amorphous Ge38Ga9Se35Te18 by ML-r²SCAN+rVV10 (remark: a learned potential made the glass) → Young's modulus 29 GPa
amorphous 25.5In<sub>2</sub>O<sub>3</sub>-35.5WO<sub>3</sub>-16.3Ga<sub>2</sub>O<sub>3</sub>-22.7SnO<sub>2</sub> (mol%) by ML-r²SCAN+rVV10 (remark: a learned potential made the glass) → Young's modulus 87 GPa
a-B<sub>68</sub>Fe<sub>13</sub>Ta<sub>10</sub>Cu<sub>9</sub> by ML-r2SCAN (remark: a learned potential made the glass; the modulus is about 15% above a fully relaxed glass's) → Young's modulus 232 GPa
amorphous Ge36Pb27Ga19Te18 oxide by ML-r²SCAN+rVV10 (remark: a learned potential made the glass) → Young's modulus 45 GPa